| formula | functional | remark | hole barrier from the first layer into the second [eV] |
|---|---|---|---|
| BaSnO$_3$/SrZrO$_3$ (substrate: SrHf$_{0.5}$Ti$_{0.5}$O$_3$(001)) | an ML model of a dielectric-dependent hybrid + SOC | this method failed a lab check | -0.2 |
| β-Al$_{0.75}$In$_{0.5}$Ga$_{0.75}$O$_3$/β-Al$_{0.25}$In$_{0.25}$Ga$_{1.5}$O$_3$ (substrate: β-In$_2$O$_3$(010)) | an ML model of a dielectric-dependent hybrid + SOC | this method failed a lab check | 0.0 |
| β-Al$_{0.5}$Ga$_{1.5}$O$_3$/β-Al$_{1.25}$In$_{0.5}$Ga$_{0.25}$O$_3$ (substrate: β-Al$_{1.25}$In$_{0.25}$Ga$_{0.5}$O$_3$(010)) | an ML model of a dielectric-dependent hybrid + SOC | this method failed a lab check | 0.2 |
| LaAl$_{0.5}$Sc$_{0.5}$O$_3$/KTaO$_3$ (substrate: AgNbO$_3$(001)) | an ML model of a dielectric-dependent hybrid + SOC | this method failed a lab check | 0.1 |
| KNbO$_3$/Ba$_{0.5}$Sr$_{0.5}$TiO$_3$ (substrate: LaAl$_{0.75}$Sc$_{0.25}$O$_3$(001)) | an ML model of a dielectric-dependent hybrid + SOC | this method failed a lab check | -0.3 |
| K$_{0.5}$Na$_{0.5}$TaO$_3$/La$_{0.5}$Y$_{0.5}$ScO$_3$ (substrate: SrSn$_{0.5}$Ti$_{0.5}$O$_3$(001)) | an ML model of a dielectric-dependent hybrid + SOC | this method failed a lab check | -0.1 |
| SrZrO$_3$/Sr$_{0.5}$Pb$_{0.5}$SnO$_3$ (substrate: Ba$_{0.5}$Sr$_{0.5}$ZrO$_3$(001)) | an ML model of a dielectric-dependent hybrid + SOC | this method failed a lab check | -0.8 |
| Ba$_{0.5}$Sr$_{0.5}$Hf$_{0.5}$Sn$_{0.5}$O$_3$/Ba$_{0.5}$Ca$_{0.5}$HfO$_3$ (substrate: LaInO$_3$(001)) | an ML model of a dielectric-dependent hybrid + SOC | this method failed a lab check | -0.1 |